Predictions of a model fitted to DFT for real and hypothetical materials (not calculations)

ML-DFT (r2SCAN) gives Nd₃MnAlS₇ (P6₃, hexagonal) a clamped-ion dielectric permittivity ε(∞) of 6.57.

ML-r2SCAN and r2SCAN+rVV10 predicts that CuAuGa₂Te₄ (I4̄, tetragonal) has a clamped-ion dielectric permittivity ε(∞) of 13.3.

ML-DFT (r2SCAN) gives Bi₂MgO₄ (C2/m, monoclinic) a clamped-ion dielectric permittivity ε(∞) of 4.99.

ML-hybrid DFT (HSE06) gives CuGe₂BiN₂O₁₀ (R3̄, rhombohedral) a clamped-ion dielectric permittivity ε(∞) of 3.82.